Neural-network predictions for materials that may not exist (not simulated directly):

Mg2(BO3)Cl (P21/c)
functional: ML-DFT-r2SCAN
zero point energy: 87 meV/atom

FCl (Aem2)
functional: ML-r2SCAN+rVV10
zero point energy: 41.8 meV/atom

Ti4V2O9 (Cc)
functional: ML-r2SCAN+U
zero point energy: 68.9 meV/atom

SmTaO4 (samarium tantalate) (P2/c)
functional: ML-DFT-r2SCAN
zero point energy: 66.6 meV/atom

Na3Sn2GeP3 (P31m)
functional: ML-r2SCAN+rVV10
zero point energy: 31.3 meV/atom

SmScO3 (Pnma)
functional: ML-DFT-r2SCAN
zero point energy: 61.5 meV/atom

Sc2GeS (R-3m)
functional: ML-DFT-r2SCAN
zero point energy: 37.7 meV/atom

Ca4PbSe5 (R-3m)
functional: ML-r2SCAN+rVV10
zero point energy: 25.7 meV/atom